Rough figures, taken from calculations and perturbed at random.

For Cl as an interstitial at the interface of Al0.25Ga0.75As on GaAs(001) (1.56×10¹⁴ per cm²), we find the approximate HSE06 shift in band alignment of Al0.25Ga0.75As with respect to GaAs to be about 0.0 eV.
In this work, the segregation energy E_seg from the bulk for P for Si in plane 5 (site 1, with 4 Si as neighbours) at a contact of amorphous Ti0.50Si0.50 on Si, sample 17 at the approximate r2SCAN (VASP, relaxed, k points: 6) level is -0.7 eV.
If approximate r2SCAN is used for Sn_Al or Sn_Ga at the AlAs/GaAs(001) interface (1.56 x 10^14 cm^-2), the resulting energy at the Al site in bulk AlAs relative to the main interface site is -0.07 eV.
This section concerns a gallium–nitrogen divacancy (Va_{Ga}–Va_{N}) in α-gallium(III) nitride, whose ε(−/2−) − Ev in approximate r2SCAN is 1.72 eV.
For the E_seg (relative to bulk InP) for N in place of As or P at the interface of In0.5Al0.5As on InP(001) (1.43×10¹⁴ per cm²), the approximate HSE06 value is about -0.32 eV.
In approximate r2SCAN+rVV10 with HSE06 band edges, the valence band offset of CaZn2P2 with respect to GaP associated with a CaZn2P2(0001)/GaP(111)B junction is 0.45 eV.
If approximate r2SCAN is used for the Si0.5Ge0.5/Ge(001) interface (remark: the alloy is an ordered stand-in), the resulting valence band offset of Si0.5Ge0.5 with respect to Ge is about -0.31 eV.
Method: approximate HSE06 + SOC; property: valence band offset of AlAs with respect to Al0.4375Ga0.5625As; structure: AlAs/AlxGa1−xAs (x = 0.4375) (substrate: AlAs(110)); value: -0.19 eV.
Turning to the P impurity occupying Si site 4 in atomic plane 2 of an amorphous Ni0.50(Si,Ge)0.50 contact to Si0.5Ge0.5 (sample 4, neighbouring atoms: 1 Ni, 2 Ge and 2 Si), the approximate r2SCAN (VASP, relaxed) electron barrier height shift amounts to about -0.15 eV.
